Surrogate-model predictions

Crystal	Symmetry	System	Functional	Remark	Result
zinc-blende ZnS	F-43m	interstitial N next to interstitial N	ML-estimated DFT-HSE06	shallow levels aren't counted	(0/-2) charge transition level above the VBM 2.41 eV
wurtzite GaN	P6₃mc	defect pair of substitutional In on the Ga site and substitutional Ti on the Ga site	estimated DFT-HSE06	shallow levels aren't counted	(+1/0) charge transition level above the VBM 2.88 eV
wurtzite ZnO	P6₃mc	defect pair of substitutional As on the Zn site and substitutional Ti on the Zn site	surrogate DFT-HSE06	shallow levels aren't counted	(+5/+3) charge transition level above the VBM 0.6 eV
monoclinic HfO₂	-	defect pair of substitutional Mn on the Hf site and substitutional P on the O site	estimated DFT-HSE06	shallow levels aren't counted	(+6/+4) charge transition level above the VBM 1.04 eV